Compound	Symmetry	Method	Bulk modulus (K) [GPa]
MgNiZn2	#139	ML-r²SCAN	102
Sn3Br4F8	#4	ML-r²SCAN+rVV10	14
Mg3Hg2Se5	Imm2	ML-r²SCAN	50
Sn2P2O7	#2	ML-r²SCAN+rVV10	15
La3Co2Cu3Sn3Ir4	#6	ML-r²SCAN	117
Zn3Fe8Cu4Ir3	#12	ML-r²SCAN	172
Pt4B3S5	#146	ML-r²SCAN	124
Mn13Cr4Sb2Si2O28	#12	ML-r²SCAN+U	139
ErSeF	P4/nmm	ML-r²SCAN	105
Sc20GeTe4Se18	#166	ML-r²SCAN+rVV10	75
AgZn2F5	#63	ML-r²SCAN	79
ordered ZrGe0.5Si0.5S	#115	ML-r²SCAN	129
Ti8Co3Pd	#123	ML-r²SCAN	143
Ba2In2Ge	#12	ML-r²SCAN	30
Sr3MoN4	Pbca	ML-r²SCAN	68
Mg2TaPd9	#123	ML-r²SCAN	163
Ba2AcBiS5	#36	ML-r²SCAN+rVV10	47
columbite CoNb2O6	-	ML-r²SCAN+U	163
MnHfTe3	P21/m	ML-r²SCAN+rVV10	44
Ti3Mo4	#139	ML-r²SCAN	185
Sr16La3Ag6RhAu2	P63mc	ML-r²SCAN	23
BiFe(YO3)2	#5	ML-r²SCAN	133
ZrVGa	I4/mmm	ML-r²SCAN	119
T′-type La3Ni2O6	-	ML-r²SCAN	144
CuInZrS3	#63	ML-r²SCAN	39
ErAu2	#227	ML-r²SCAN	119
Bi2AmO4Br	#123	ML-r²SCAN	61
SnAsSe4	C2/m	ML-r²SCAN+rVV10	29
C26H10F8	#2	ML-r²SCAN	11
Ti2Zr2Ag	I4/mmm	ML-r²SCAN	105
Sr10LaMgIn8	P4/mmm	ML-r²SCAN	27
PdPtGaAl	F-43m	ML-r²SCAN	184